Properties predicted by machine learning for real and hypothetical materials.

Compound; Space group; Case; Theory; Remark; Result
triclinic Mn₂Si₁₃; P1̄, triclinic; neutral Mn vacancy (VMn), μ_Mn at the Mn-rich limit; ML-r2SCAN; -; energy of formation 2.61 eV
monoclinic Na₂CeUN₄; P2/m, monoclinic; -; ML-r2SCAN; -; electron band mass 9.9 mₑ
rhombohedral Mg₂HfZrN₄; R3̄m, rhombohedral; (112̄0)-oriented surface; ML-PBEsol; -; IP 4.20 eV
tetragonal Ti₂VZn₂B₄O₁₄; I4/mmm, tetragonal; -; ML-r2SCAN, quasi-harmonic to first order; -; r²SCAN orientation-averaged coefficient of linear thermal expansion at 300 K 5.4 ppm/K
monoclinic C₆H₅Cl₂N; P2₁/c, monoclinic; -; ML-r2SCAN+rVV10; without LO-TO splitting; highest Γ-point phonon frequency 3321 1/cm
orthorhombic Yb₃Pd₆La₅; Pmmn, orthorhombic; neutral La vacancy (VLa), μ_La at the La-rich limit; ML-r2SCAN; -; energy of formation 1.96 eV
monoclinic Ge₃SeO₂; P2₁/m, monoclinic; (100)-oriented surface, from the bulk band edges; ML-r2SCAN+rVV10; -; IP 4.74 eV
diamond(111) contacted by NiSb; -; -; ML-r2SCAN; -; interface energy E_int 3.71 J/m²
Li2Sr3Zn2P4; P-3m1; (0001) surface; ML-r2SCAN; -; IP 3.46 eV
triclinic GaPO₃S; P1, triclinic; at a temperature of 300 K; ML-r2SCAN; -; κ_lat without phonon-isotope scattering 5.4 W m⁻¹ K⁻¹
CaSnO₃/Ba₀.₅Sr₀.₅TiO₃ (substrate: Ba₀.₅Sr₀.₅Sn₀.₂₅Ge₀.₇₅O₃(001)); -; -; an ML model of a dielectric-dependent hybrid with spin–orbit coupling; this method failed a lab check; valence-band offset (CaSnO₃ minus Ba₀.₅Sr₀.₅TiO₃) -1.08 eV
Ir(001) deposited on YF₃(001) (β-YF3 structure); -; -; ML-r2SCAN+rVV10 with HSE06 band edges; -; electron Schottky barrier 4.98 eV